Properties predicted by machine learning for possibly hypothetical materials (not calculations)

Ti6AlW2O16 in P-1 by ML-r²SCAN+U and HSE06 → εs 24
Pt3Sn(111) on scheelite-type BaWO4(101) by ML-r²SCAN+rVV10 with HSE06 band edges → Schottky barrier to the conduction band 3.1 eV
V24SiMo10Ir3 in P42/nmc by ML-DFT (r2SCAN) → elastic shear modulus 101 GPa
Mg2LaPN4 in Pmn21, at T = 300 K by ML-DFT (r2SCAN) → κ_lat without phonon-isotope scattering 8 W/(m·K)
Hg2AgBS4 in Pmn21, substitutional Li impurity at the Hg site (LiHg) by an ML model of the study of a defect (r²SCAN, against HSE06's band edges) (remark: further charges may be stable) → defect formation energy at mid-gap under the most favorable growth conditions 0.1 eV
Ru3Nb2La in Pmm2 by ML-DFT (r2SCAN) → predicted bandgap energy 0.0 eV
IrSn7Pb8Te16 in Cm by ML-r²SCAN+rVV10 → elastic shear modulus 21 GPa
GdLiSeS in R3m, (10-17)-oriented surface by ML-DFT (r2SCAN) → ionization energy 5.3 eV